Estimated by a model fitted to DFT

We ran ML-predicted r2SCAN+rVV10 on rock-salt LiI(110) deposited on tetragonal MnF₂(100) and found that its work of separation is 0.48 J/m².
When fcc Cu(100) deposited on rhombohedral Ni₃S₂(101̄1) is calculated with ML-predicted r2SCAN+rVV10, the work of separation is 2.11 J/m².
We ran ML-predicted r2SCAN+rVV10 on fcc Ag(100) deposited on anti-Ruddlesden–Popper Ca₄Bi₂O(001) (remark: this method failed a lab check: work of separation) and found that its work of separation is 1.02 J/m².
When Fd-3m LiGa(110) on I4/m Hf5Te4(100) is calculated with ML-predicted r2SCAN+rVV10, the work of separation is 0.7 J/m².
When Pm-3m LaZn(110) on C2/c SrSiO3(11-1) is calculated with ML-predicted r2SCAN+rVV10 (remark: this method failed a lab check: work of separation), the work of separation is 1.07 J/m².
When tetragonal TiAl₃(001) deposited on hexagonal LaSeF(101̄0) is calculated with ML-predicted r2SCAN+rVV10 (remark: this method failed a lab check: work of separation), the work of separation is 0.8 J/m².
We ran ML-predicted r2SCAN+rVV10 on γ′-Cu₃Al(001) deposited on cubic TiRu(100) and found that its work of separation is 3.75 J/m².
When orthorhombic PtO₂(100) deposited on tetragonal SnO₂(110) is calculated with ML-predicted r2SCAN+rVV10, the work of separation is 1.57 J/m².
When the TiAl(101)/HfSiO₄(101) (zircon type) interface is calculated with ML-predicted r2SCAN+rVV10 (remark: this method failed a lab check: a work of adhesion's change between two substrates), the work of separation is 1.76 J/m².
We ran ML-predicted r2SCAN+rVV10 on Pnna BiTaO4(010) on R-3 CaPtF6(01-12) and found that its work of separation is 0.27 J/m².
We ran ML-predicted r2SCAN+rVV10 on Fm-3m Cu(100) on C2/c BeP2(11-1) (remark: this method failed a lab check: work of separation) and found that its work of separation is 1.91 J/m².
We ran ML-predicted r2SCAN+rVV10 on B2 VTc(100) deposited on zinc-blende AlSb(100) (remark: this method failed a lab check: work of separation) and found that its work of separation is 3.38 J/m².
When fcc Al(100) deposited on orthorhombic ScGe₂(001) is calculated with ML-predicted r2SCAN+rVV10, the work of separation is 1.9 J/m².
When Td-WTe₂(001) deposited on SnSe(100) (Pnma) is calculated with ML-predicted r2SCAN+rVV10 (remark: this method failed a lab check: work of separation), the work of separation is 0.35 J/m².
We ran ML-predicted r2SCAN+rVV10 on Pm-3m TiRu(100) on I-42d CdSnAs2(100) (remark: this method failed a lab check: work of separation) and found that its work of separation is 2.79 J/m².
We ran ML-predicted r2SCAN+rVV10 on CuAu(101) on PbO(001) (litharge structure) (remark: this method failed a lab check: a work of adhesion's change between two substrates) and found that its work of separation is 0.77 J/m².